Crystal  Symmetry  System  Theory  Remark  Result
triclinic RbZn2(HPO4)(PO4)  P-1  substitutional W on the Zn site (W_Zn)  ML-r²SCAN with HSE06 band edges  further charges may be stable  ε(+/0) − Ev 4.33 eV
cubic LaCuMgIn  F-43m  -  ML-r²SCAN  -  elastic shear modulus 24.8 GPa
tetragonal KNaCe2O5  I4/mcm  (112) surface plane  ML-r²SCAN  -  specific surface energy 0.73 J m⁻²
TaNbTi2N6  C2/c  -  ML-r²SCAN  -  ΔEf -1.35 eV atom⁻¹
amorphous Ti0.69Si0.17B0.09P0.05  -  -  ML-r²SCAN  a learned potential made the glass  density 4.41 g cm⁻³
orthorhombic CdMg2Te3  Imm2  -  ML-r²SCAN  -  elastic shear modulus 14.0 GPa
amorphous Ga0.8P0.2O1.7 on top of GaN  -  -  ML-r²SCAN with hybrid band edges  a learned potential made the glass; this method failed a lab check  ΔEc (Ga0.8P0.2O1.7 minus GaN) 1.32 eV
amorphous SiO2/HfO2 with an oxide layer of 50% La and 50% Lu  -  -  ML-r²SCAN  a learned potential made the glass; this method failed a lab check; the HfO2 is largely crystalline  Vth change -0.449 V
monoclinic Mg4Zn3Ga4  P2/m  -  ML-r²SCAN  -  ΔEf -0.07 eV atom⁻¹
BeTa2Sb2O9  C2/c  Zr on Ta's site, in the growth that favours it most  ML-r²SCAN with HSE06 band edges  further charges may be stable  midgap formation energy 0.24 eV
orthorhombic Bi2Tm2Lu2O9  Pbam  -  ML-r²SCAN  -  electron effective mass m* 0.86 mₑ
orthorhombic TbHoIn2O6  Pmc2_1  (010) surface plane  ML-r²SCAN  4f levels left out  ionization potential (IP) 6.41 eV
orthorhombic CsAlCl4  Pnma  (100) surface plane  ML-r²SCAN+rVV10  -  ionization potential (IP) 7.39 eV
V(110)/HfC(001) (rock salt type)  -  -  ML-r²SCAN+rVV10  this method failed a lab check  work of separation 3.60 J m⁻²
Mg4Ta3Co16B9  P2  -  ML-GGA-PBEsol  -  ρ(300 K) 52 uOhm cm
monoclinic Rb3VF6  C2/m  -  ML-HSE  -  optical permittivity ε_opt 2.06
Zr(0001)/YF3(001) (β-YF3 type)  -  -  ML-r²SCAN+rVV10 with HSE06 band edges  -  Schottky barrier height for electrons 3.10 eV
orthorhombic Ca2InGaS5  Cmc2_1  neutral vacancy on the Ga sublattice (V_Ga), Ga-rich  ML-r²SCAN  -  formation energy 4.39 eV
amorphous Te0.44As0.42Si0.1Ge0.04  -  -  ML-r²SCAN  a learned potential made the glass  DC dielectric constant 17.9
tetragonal BaSrLa2Ga2O8  I4mm  -  ML-HSE  -  optical permittivity ε_opt 4.04
trigonal B21O24As5  P312  -  ML-r²SCAN, quasi-harmonic to first order  -  mean linear thermal expansion coefficient at 300 K from r2SCAN 4.1 ppm/°C
trigonal CsTlHfF6  P312  -  ML-r²SCAN  -  estimated VBM–CBM gap 5.59 eV
orthorhombic SrZnO2(101) with a kesterite Cu2ZnGeTe4(001) overlayer  -  -  ML-r²SCAN+rVV10 with HSE06 band edges  -  band offset VBM(Cu2ZnGeTe4) − VBM(SrZnO2) 1.87 eV
In0.9375Al0.0625As0.1875P0.8125–Hg0.5625Zn0.4375S0.8125Te0.1875 heterointerface on GaAs(001)  -  -  ML-HSE06 with spin–orbit coupling  this method failed a lab check  band offset CBM(Hg0.5625Zn0.4375S0.8125Te0.1875) − CBM(In0.9375Al0.0625As0.1875P0.8125) -0.65 eV
Fddd Sc2Se3(001) on R-3m Bi2Se3(0001), fit 2  -  -  ML-r²SCAN+rVV10  this method failed a lab check  work of separation 0.32 J m⁻²
orthorhombic Sn2S3(001) with a cubic KBr(100) overlayer  -  -  ML-r²SCAN+rVV10 with HSE06 band edges  -  band offset VBM(KBr) − VBM(Sn2S3) -1.47 eV
tetragonal TiV4Al5  P4/mmm  (102) surface plane  ML-r²SCAN+D4  -  vacuum work function 4.39 eV
amorphous Te0.77Ga0.14As0.09  -  -  ML-r²SCAN+D3  a learned potential made the glass  estimated band gap excluding tail states 0.92 eV
amorphous Sb0.81Si0.19  -  -  ML-r²SCAN+D3  a learned potential made the glass  estimated band gap excluding tail states 1.11 eV
Sr3AlO4F  P-43m  -  ML-r²SCAN  -  optical permittivity ε_opt 3.00
orthorhombic CaScGa2  Pnma  (102) surface plane  ML-r²SCAN  -  specific surface energy 1.04 J m⁻²
triclinic SnTiO4  P1  -  ML-HSE  -  optical permittivity ε_opt 4.74